Estimated by a model fitted to DFT

When P63mc CdS(0001)A on P-3m1 MgO2H2(0001) is calculated with ML-predicted r2SCAN+rVV10, the ideal work of separation is 0.27 J m⁻².
When the tin (100)/TaN-terminated ditantalum nitride (10−11) interface is calculated with ML-predicted r2SCAN+rVV10 (remark: this method has passed no lab check, and failed one on pairs that react), the ideal work of separation is 1.89 J m⁻².